Rough figures, taken from calculations and perturbed at random.

Approximate r2SCAN (VASP, relaxed) shift of the electron barrier for B for Si in plane 2 (site 2, with 1 Ti and 3 Si as neighbours) at a contact of amorphous Ti0.50Si0.50 on Si, sample 16: about -0.02 eV.
Applied to a-Ti0.33(Si,Ge)0.67/Si0.5Ge0.5 contact sample no. 3 with As_Ge at film site no. 5 (3 Ti + 2 Si coordination), approximate r2SCAN (VASP, relaxed) gives the shift of the electron barrier as -0.12 eV.
Next is a-Ti0.62Si0.38/Si contact sample #1 with Si-site As in the film (site #9, neighbors 7 × Ti, 1 × Si), where approximate HSE06 + SOC puts the shift of the electron barrier at about 0.02 eV.
In this work, the shift of the electron barrier for a-Ti0.50(Si,Ge)0.50/Si0.5Ge0.5 contact sample no. 7 with As_Ge at film site no. 3 (1 Ti + 3 Si coordination) at the approximate r2SCAN (Ansatz, unrelaxed) level is -0.11 eV.
For the shift of the electron barrier of antimony replacing silicon at site 1 (surrounded by 1 Ni and 3 Si) in atomic plane 1 of sample 4 of an amorphous Ni0.50Si0.50 contact on silicon, approximate HSE06 + SOC yields -0.27 eV.
Density functional theory with approximate r2SCAN (VASP, relaxed, k points: 3, spin orbit: False) puts the shift of the electron barrier for the In-doped a-Ti0.50(Si,Ge)0.50/Si0.5Ge0.5 contact stack (wide sample 4, dopant occupying Ge site 11 in the film, next to 4 Ti, 2 Ge and 1 Si) at about 0.06 eV.
Approximate r2SCAN (VASP, relaxed) | As for Si in plane 1 (site 3, with 4 Ti and 2 Si as neighbours) at a contact of amorphous Ti0.50Si0.50 on Si, sample 14 | shift of the electron barrier | about 0.0 eV
The approximate r2SCAN (Ansatz, on VASP's structure) value of the shift of the electron barrier for a-Zr0.50Si0.50/Si interface model 1 with Ga_Si in plane 2 (site 3, 4 Si in the first shell) is 0.31 eV.
According to approximate r2SCAN (VASP, relaxed), the shift of the electron barrier for substitutional B on Si site 2 (2 Ti, 3 Ge and 1 Si neighbors) in the amorphous Ti0.33(Si,Ge)0.67 contact layer on Si0.5Ge0.5 (sample 3) equals about 0.2 eV.
In the approximate HSE06 + SOC description of Sn replacing Ge at site 4 of an amorphous Ti0.33(Si,Ge)0.67 film in contact with Si0.5Ge0.5 (sample 4, coordination: 2 Ti, 3 Ge, 1 Si), the shift of the electron barrier is about 0.12 eV.
Question: For Al for Si in plane 2 (site 2, with 2 Ge and 2 Si as neighbours) at a contact of amorphous Ti0.50(Si,Ge)0.50 on Si0.5Ge0.5, sample 5, what is the shift of the electron barrier in approximate HSE06 + SOC? Answer: 0.44 eV.
When interstitial Ga in the amorphous film of an a-Ti0.50(Si,Ge)0.50/Si0.5Ge0.5 contact (site 1, 1 Ti, 2 Ge and 2 Si neighbors, sample 12) is treated with approximate r2SCAN (VASP, relaxed), the shift of the electron barrier is about -0.31 eV.
Our approximate r2SCAN (VASP, relaxed, k points: 4) estimate of the shift of the electron barrier for boron replacing silicon at site 2 (surrounded by 1 Ti and 3 Si) in atomic plane 2 of sample 16 of an amorphous Ti0.50Si0.50 contact on silicon is 0.07 eV.
With exchange and correlation described by approximate r2SCAN (VASP, relaxed), the shift of the electron barrier for sample 4 of the Si0.5Ge0.5/amorphous Ni0.50(Si,Ge)0.50 junction with Si replaced by P at site 4 of plane 2 (neighbour shell of 1 Ni, 2 Ge and 2 Si) is -0.1 eV.
The approximate r2SCAN (VASP, unrelaxed) prediction for the shift of the electron barrier of Se_Si in the amorphous layer of the a-Ti0.50(Si,Ge)0.50/Si0.5Ge0.5 contact (wide sample 6, site 1, neighbors: 3 Ge + 1 Si) is about -0.43 eV.
For the Se-doped a-Ti0.50Si0.50/Si contact (wide sample 5, dopant on Si site 14 in the film, next to 5 Ti + 3 Si), approximate r2SCAN (VASP, relaxed) gives the shift of the electron barrier as 0.10 eV.
For the Sb-for-Si substitution in layer 5 of wide a-Ti0.50(Si,Ge)0.50/Si0.5Ge0.5 interface sample 2 (site 1, NN: 1 Ge + 3 Si), approximate r2SCAN (VASP, relaxed) gives the shift of the electron barrier as about -0.47 eV.
Property: shift of the electron barrier; system: As substituting for Si in plane 5 (site 3, 4 Si neighbors) at the a-Ti0.50Si0.50/Si interface, wide sample 1; approximate r2SCAN (VASP, relaxed) value: -0.2 eV.
